Estimates for ideal, clean interfaces

When a rhombohedral Sb₂Te₃(0001)/tetragonal ZrO₂(101) junction is calculated with estimated r2SCAN+rVV10, the work of separation (WoS) is 0.34 J m-2.

When P6/mmm HfB2(0001) on Pm-3m HfRu(100) is calculated with estimated r2SCAN+rVV10, the work of separation (WoS) is 5.92 J m-2.

When a cubic Co₂MnSi(110)/hexagonal Ru(10-11) junction is calculated with estimated r2SCAN+rVV10, the work of separation (WoS) is 4.86 J m-2.

We ran estimated r2SCAN+rVV10 on a δ-ZnCl₂(100)/trigonal CaMg₂As₂(0001) junction and found that its work of separation (WoS) is 0.84 J m-2.

We ran estimated r2SCAN+rVV10 on a C15 YPt₂(100)/cubic GaAs(110) junction (remark: this method failed a lab check: work of separation) and found that its work of separation (WoS) is 1.85 J m-2.

When a monoclinic MoO₂(010)/cubic ZrIr₃(110) junction is calculated with estimated r2SCAN+rVV10, the work of separation (WoS) is 2.29 J m-2.

When a hexagonal Hf₃Al₃C₅(0001)/monoclinic Ag₂SiS₃(10-1) junction is calculated with estimated r2SCAN+rVV10 (remark: this method failed a lab check: work of separation), the work of separation (WoS) is 1.65 J m-2.

We ran estimated r2SCAN+rVV10 on a C15 YPt₂(111)/perovskite GdGaO₃(110) junction (remark: this method failed a lab check: work of separation) and found that its work of separation (WoS) is 2.77 J m-2.

When a tetragonal TiH₂(101)/bcc Ta(110) junction is calculated with estimated r2SCAN+rVV10, the work of separation (WoS) is 3.92 J m-2.

We ran estimated r2SCAN+rVV10 on a delafossite PtCoO₂(0001)/cubic Ir(110) junction and found that its work of separation (WoS) is 5.7 J m-2.

When an orthorhombic Pt₂Ge₃(001)/trigonal Ni₂In₃(10-10) junction is calculated with estimated r2SCAN+rVV10, the work of separation (WoS) is 2.23 J m-2.

We ran estimated r2SCAN+rVV10 on an orthorhombic TiSi(210)/orthorhombic Ca₂Si(001) junction (remark: this method failed a lab check: work of separation) and found that its work of separation (WoS) is 1.45 J m-2.

We ran estimated r2SCAN+rVV10 on an orthorhombic PtGe(101)/cubic C(111) junction (remark: this method failed a lab check: work of separation) and found that its work of separation (WoS) is 3.99 J m-2.

We ran estimated r2SCAN+rVV10 on Pm-3m ZrRh3(100) on Im-3m Na(100) and found that its work of separation (WoS) is 1.57 J m-2.

We ran estimated r2SCAN+rVV10 on I4/mmm MoSi2(101) on P3112 V6C5(0001) and found that its work of separation (WoS) is 4.4 J m-2.

We ran estimated r2SCAN+rVV10 on a cubic ThN(100)/hcp Lu(0001) junction and found that its work of separation (WoS) is 2.19 J m-2.